* amorphous Si63P26La11 oxide: ML-r2SCAN+rVV10 (remark: a learned potential made the glass) formation energy -2.89 eV/atom
* amorphous Ge18In32B29Te21: ML-r2SCAN+rVV10 (remark: a learned potential made the glass) formation energy -0.02 eV/atom
* amorphous As9Te64Se27: ML-r2SCAN+rVV10 (remark: a learned potential made the glass) formation energy 0.10 eV/atom
* amorphous Si89C6N5 (density 2.226 g/cm³): ML-r2SCAN+rVV10 (remark: a learned potential made the glass) formation energy 0.22 eV/atom
* amorphous 67ZrO2–21SiO2–12BaO (mol%): ML-r2SCAN+rVV10 (remark: a learned potential made the glass) formation energy -3.48 eV/atom
* amorphous 69.5Nb2O5–30.5TiO2 (mol%): ML-r2SCAN+rVV10 (remark: a learned potential made the glass) formation energy -2.91 eV/atom
* amorphous Ta50Mo29Bi21 oxide: ML-r2SCAN+rVV10 (remark: a learned potential made the glass) formation energy -2.56 eV/atom
* amorphous Ge41Nb24Se35: ML-r2SCAN+rVV10 (remark: a learned potential made the glass) formation energy -0.28 eV/atom
* Fe77Ta20C3 glass: ML-r²SCAN (remark: a learned potential made the glass) formation energy 0.14 eV/atom
* amorphous Ca0.59Si0.34B0.07O0.34N0.69: ML-r2SCAN+rVV10 (remark: a learned potential made the glass) formation energy -1.90 eV/atom
* amorphous Lu0.39Y0.24Ba0.22B0.15O0.784N0.404: ML-r2SCAN+rVV10 (remark: a learned potential made the glass) formation energy -2.74 eV/atom
* amorphous Si20Se42Te38: ML-r2SCAN+rVV10 (remark: a learned potential made the glass) formation energy -0.15 eV/atom